Calculated results with some random noise added

rutile SnO₂, F–vacancy complex (F_{O}–v_{O})
functional: approximate HSE06
pairing energy (positive means attraction) for F_{O}⁺¹ + v_{O}⁺² → (F_{O}-v_{O})⁺³: -0.25 eV

monoclinic ordered Hf₀.₅Zr₀.₅O₂ in #7, La–W complex (La_{Zr}–W_{Hf}), modeled as an ordered alloy
functional: approximate HSE06
remark: some electrons of La_Zr–W_Hf(-5) may be the host's own; La_Zr–W_Hf(-5) may not be converged; some electrons of W_Hf(-4) may be the host's own
pairing energy (positive means attraction) for La_{Zr}⁻¹ + W_{Hf}⁻⁴ → (La_{Zr}-W_{Hf})⁻⁵: -0.01 eV

wurtzite AlN, B–H complex (B_{Al}–Hᵢ)
functional: approximate HSE06
pairing energy (positive means attraction) for neutral defects: 0.67 eV

cubic GaAs, O–O complex (O_{As}–O_{As})
functional: approximate HSE06
remark: the host may rearrange around O_As–O_As(0); the host may rearrange around O_As(-1)
pairing energy (positive means attraction) for O_{As}⁻¹ + O_{As}⁺¹ → (O_{As}-O_{As})⁰: 1.52 eV

wurtzite GaN in P63mc, Li on Ga's site next to S on N's site
functional: approximate HSE06
pairing energy (positive means attraction) for Li_{Ga}⁰ + S_{N}⁺¹ → (Li_{Ga}-S_{N})⁺¹: 1.67 eV

2H-WSe₂, P–P complex (P_{Se}–P_{Se})
functional: approximate HSE06
remark: P_Se–P_Se(0) has its parts in two layers
pairing energy (positive means attraction) for P_{Se}⁰ + P_{Se}⁰ → (P_{Se}-P_{Se})⁰: 0.36 eV

rutile GeO2 in P42/mnm, Sb on Ge's site next to interstitial H
functional: approximate HSE06
pairing energy (positive means attraction) for Fermi energy at the valence band edge: -0.49 eV

hexagonal La2O3 in P-3m1, Al on La's site next to N on O's site
functional: approximate HSE06
pairing energy (positive means attraction) for Al_{La}⁰ + N_{O}⁻¹ → (Al_{La}-N_{O})⁻¹: 0.27 eV

4H-SiC, C–vacancy complex (C_{Si}–v_{Si})
functional: approximate HSE06
remark: C_Si–v_Si can rearrange into a lower defect; v_Si can rearrange into a lower defect
pairing energy (positive means attraction) for C_{Si}⁰ + v_{Si}⁰ → (C_{Si}-v_{Si})⁰: 0.34 eV

h-BN in P63/mmc, vacancy of B next to interstitial H
functional: approximate HSE06
remark: v_B can rearrange into a lower defect
pairing energy (positive means attraction) for v_{B}⁻¹ + Hᵢ⁻¹ → (v_{B}-Hᵢ)⁻²: 4.41 eV

α-Al2O3 in R-3c, C on O's site next to N on O's site
functional: approximate HSE06
pairing energy (positive means attraction) for C_{O}⁺² + N_{O}⁰ → (C_{O}-N_{O})⁺²: 3.61 eV

beta-Si3N4 in P63/m, Hf on Si's site next to Hf on Si's site
functional: approximate HSE06
remark: some electrons of Hf_Si–Hf_Si(-3) may be the host's own; some electrons of Hf_Si(-2) may be the host's own
pairing energy (positive means attraction) for Hf_{Si}⁻² + Hf_{Si}⁻¹ → (Hf_{Si}-Hf_{Si})⁻³: 0.42 eV

monoclinic ZnGaInO₄ in #10, Mg–Sn complex (Mg_{Zn}–Sn_{Ga}), modeled as an ordered alloy
functional: approximate HSE06
pairing energy (positive means attraction) for Fermi energy at mid-gap: 0.08 eV

β-Ga2O3 in C2/m, Ge on Ga's site next to Zr on Ga's site
functional: approximate HSE06
pairing energy (positive means attraction) for Ge_{Ga}⁺¹ + Zr_{Ga}⁺¹ → (Ge_{Ga}-Zr_{Ga})⁺²: -0.41 eV

wurtzite BeO in P63mc, B on Be's site next to a vacancy of O
functional: approximate HSE06
remark: B_Be–v_O can rearrange into a lower defect
pairing energy (positive means attraction) for B_{Be}⁺¹ + v_{O}⁰ → (B_{Be}-v_{O})⁺¹: -0.21 eV

HfSiO4 in I41/amd, Al on Si's site next to Ti on Hf's site
functional: approximate HSE06
pairing energy (positive means attraction) for Al_{Si}⁺¹ + Ti_{Hf}⁺¹ → (Al_{Si}-Ti_{Hf})⁺²: 0.69 eV

zinc-blende ZnSe in F-43m, interstitial H next to interstitial H
functional: approximate HSE06
pairing energy (positive means attraction) for neutral defects: 3.83 eV

zinc-blende GaP in F-43m, Te on P's site next to a vacancy of Ga
functional: approximate HSE06
remark: v_Ga can rearrange into a lower defect
pairing energy (positive means attraction) for Te_{P}⁺¹ + v_{Ga}⁰ → (Te_{P}-v_{Ga})⁺¹: 0.53 eV

alpha-CaF₂, H–H complex (Hᵢ–Hᵢ)
functional: approximate HSE06
pairing energy (positive means attraction) for Hᵢ⁻¹ + Hᵢ⁺¹ → (Hᵢ-Hᵢ)⁰: 3.46 eV

zincblende InP in #216, O–Si complex (O_{P}–Si_{In})
functional: approximate HSE06
pairing energy (positive means attraction) for O_{P}⁺¹ + Si_{In}⁺¹ → (O_{P}-Si_{In})⁺²: -0.07 eV

diamond cubic Si in Fd-3m, Bi on Si's site next to P on Si's site
functional: approximate HSE06
pairing energy (positive means attraction) for neutral defects: 0.46 eV

cubic BAs in F-43m, C on As's site next to Si on As's site
functional: approximate HSE06
pairing energy (positive means attraction) for C_{As}⁻¹ + Si_{As}⁻¹ → (C_{As}-Si_{As})⁻²: -0.37 eV

monoclinic HfO₂, La–Sc complex (La_{Hf}–Sc_{Hf})
functional: approximate HSE06
pairing energy (positive means attraction) for La_{Hf}⁻¹ + Sc_{Hf}⁻¹ → (La_{Hf}-Sc_{Hf})⁻²: -0.14 eV

bixbyite In₂O₃ in #206, Al–Ge complex (Al_{In}–Ge_{In})
functional: approximate HSE06
pairing energy (positive means attraction) for neutral defects: -0.42 eV

diamond (C), As–Be complex (As_{C}–Be_{C})
functional: approximate HSE06
pairing energy (positive means attraction) for As_{C}⁺¹ + Be_{C}⁻¹ → (As_{C}-Be_{C})⁰: 2.31 eV

zinc-blende SiGe in F-43m, C on Si's site next to P on Ge's site, an ordered alloy
functional: approximate HSE06
remark: C_Si–P_Ge(-1) can rearrange into a lower defect; C_Si(0) can rearrange into a lower defect
pairing energy (positive means attraction) for C_{Si}⁰ + P_{Ge}⁺¹ + 2 e⁻ → (C_{Si}-P_{Ge})⁻¹: 0.31 eV

α-quartz SiO₂ in #154, Mg–vacancy complex (Mg_{Si}–v_{O})
functional: approximate HSE06
pairing energy (positive means attraction) for Fermi energy at the conduction band edge: 0.64 eV

diamond-cubic Ge in Fd-3m, B on Ge's site next to S on Ge's site
functional: approximate HSE06
pairing energy (positive means attraction) for neutral defects: 0.54 eV

cubic Sc₂O₃, F–vacancy complex (F_{O}–v_{O})
functional: approximate HSE06
pairing energy (positive means attraction) for F_{O}⁰ + v_{O}⁰ → (F_{O}-v_{O})⁰: 0.42 eV

anatase TiO2 in I41/amd, interstitial H next to interstitial H
functional: approximate HSE06
pairing energy (positive means attraction) for Fermi energy at the conduction band edge: -0.12 eV

Cu2O in Pn-3m, Mg on Cu's site next to Na on Cu's site
functional: approximate HSE06
pairing energy (positive means attraction) for Fermi energy at the valence band edge: 0.56 eV

wurtzite ZnO, Ag–S complex (Ag_{Zn}–S_{O})
functional: approximate HSE06
pairing energy (positive means attraction) for Ag_{Zn}⁰ + S_{O}⁰ → (Ag_{Zn}-S_{O})⁰: 0.93 eV